* BaAu3Ga2 (Cmcm): ML-DFT-r2SCAN modulus of rigidity 21.7 GPa
* Fm-3m Na2O(111) on I41/amd TiO2(101): ML-r²SCAN+rVV10 with HSE06 band edges VBO (Na2O − TiO2) 2.32 eV
* Ag1 Cs2 Nb1 S2 Se2 (Fdd2, orthorhombic): ML-DFT-r2SCAN predicted bandgap energy 2.29 eV
* melt-quenched amorphous Ta–Ba–Ge–O (23.6 at.% Ta, 3.7 at.% Ba, 3.4 at.% Ge and 69.4 at.% O): ML-r²SCAN+rVV10 (remark: a learned potential made the glass) elastic modulus 81 GPa